Machine-learning estimates, not calculations

At the surrogate HSE06 level, the C-on-La substitution paired with substitutional Te on the O site at nearest-neighbour distance in hexagonal La2O3 (remark: shallow levels aren't counted) shows a ε(+3/+1) referenced to the valence band edge of 1.8 eV.

At the ML-HSE06 level, the As_Al-As_Al complex in wurtzite AlN (remark: shallow levels aren't counted) shows a +2/+1 thermodynamic level (from VBM) of 3.04 eV.

According to ML-predicted HSE06, the Cl_C-Sb_Si pair in 4H-SiC has a binding energy of the pair in charge state +1 of 0.72 eV.

At the ML-predicted r2SCAN level, W(i) in charge state +3 in quartz-type GeO2 shows a kinetic barrier to long-range diffusion of 1.4 eV.

According to surrogate HSE06, Pt interstitial carrying total charge +4 in SnO2 (rutile) has a migration barrier of 1.8 eV.

At the ML-estimated HSE06 level, Ga at a site normally held by Ti immediately neighbouring Li substituting for Ti in rutile TiO2 (remark: shallow levels aren't counted) shows a -2/-4 thermodynamic level below the CBM of 2.39 eV.

According to ML-predicted HSE06, one Na atom in an interstitial position and the V_Si defect side by side in diamond cubic Si in Fd-3m has a binding energy (positive if they attract) (between neutral defects) of 1.45 eV.

At the surrogate HSE06 level, interstitial F next to interstitial H in polar orthorhombic HfO2 shows a binding energy for all-neutral constituents of 4.78 eV.

According to ML-estimated HSE06, the nearest-neighbour pair of a vacancy left by a missing O atom and Zn occupying one In site in bixbyite In2O3 has a binding energy (positive if they attract) (Zn_In(0) + v_O(+2) → Zn_In–v_O(+2)) of 0.85 eV.

According to ML-estimated HSE06, Ti at a La site beside substitutional In on the Al sublattice in rhombohedral LaAlO3 in R-3c has a binding energy at E_F = mid-gap of 0.28 eV.

According to surrogate HSE06, Al migration by the interstitial mechanism in InP in F-43m (zinc-blende, charge +3) has a hopping barrier for long-range diffusion of 1.46 eV.

At the surrogate HSE06 level, a nearest-neighbor pair of a silicon atom occupying a germanium site and chlorine in place of one germanium atom in germanium shows a binding energy of the pair in charge state +3 of -0.01 eV.

At the ML-estimated HSE06 level, S on the O sublattice paired with P occupying one Hf site at nearest-neighbour distance in HfZrO4 in Pc (an ordered alloy) shows a pair binding energy at total charge +3 of 1.49 eV.

At the ML-HSE06 level, the Sn_Al substitutional defect next to a vacant O site in alpha-Al2O3 in R-3c (remark: shallow levels aren't counted) shows a +1/0 transition level relative to the CBM (downward) of 2.5 eV.

At the ML-predicted HSE06 level, Mg at a Ga site paired with a P atom occupying an O site in β-Ga2O3 shows a binding energy (positive if they attract) (between neutral defects) of 2.01 eV.

At the surrogate HSE06 level, Be on the C sublattice as a nearest neighbour of a single N interstitial in diamond (remark: shallow levels aren't counted) shows a 0/-1 ionization level above the VBM of 2.28 eV.

According to ML-estimated HSE06, the N_O substitutional defect as a nearest neighbour of substitutional Ca on the Cu site in Cu2O in Pn-3m has a binding energy at E_F = the valence band's top of 0.28 eV.

At the estimated HSE06 level, Na at a Si site next to an O_i interstitial in α-quartz SiO2 (remark: shallow levels aren't counted) shows a +1/0 charge-state transition energy above the VBM of 1.46 eV.

At the ML-predicted HSE06 level, interstitial Li next to interstitial O in zinc-blende ZnS in F-43m shows a pair binding energy at total charge +1 of 0.46 eV.

According to estimated HSE06, an As_B substitution paired with a Mn atom at an interstitial site in bulk hexagonal BN (remark: shallow levels aren't counted) has a ε(+4/+2) referenced to the valence band edge of 0.68 eV.

At the surrogate HSE06 level, the 1NN complex of the Sr_Sn substitutional defect with Na substituting for Sn in litharge-type SnO (remark: shallow levels aren't counted) shows an energy of the 0/-1 transition above the valence band top of 0.16 eV.

At the ML-estimated HSE06 level, a complex of interstitial Be and interstitial H in zinc-blende GaAs in F-43m shows a binding energy (Fermi level at the valence band's top) of 0.02 eV.

According to ML-predicted HSE06, Sn on Ga's site next to interstitial N in wurtzite GaN has an energy gain upon Sn_Ga(+1) + N_i(+1) → Sn_Ga–N_i(+2) of -0.98 eV.

According to estimated HSE06, the Cu_Zn-Sb_Zn pair in wurtzite ZnO has a binding energy associated with Cu_Zn(0) + Sb_Zn(+2) → Cu_Zn–Sb_Zn(+2) of 0.45 eV.

At the ML-HSE06 level, a complex of beryllium replacing a hafnium atom and phosphorus on the silicon site in hafnon (HfSiO4) (remark: shallow levels aren't counted) shows a -3/-5 level relative to the VBM of 7.06 eV.

According to ML-estimated HSE06, the C-on-Si substitution and Sn substituting for Si on neighbouring sites in orthorhombic Si2N2O (remark: shallow levels aren't counted) has a +1/0 level relative to the VBM of 0.54 eV.

According to ML-HSE06, the Be_W-Si_W pair in 2H-WSe2 (remark: shallow levels aren't counted) has a E(-2/-3) − E_VBM of 1.27 eV.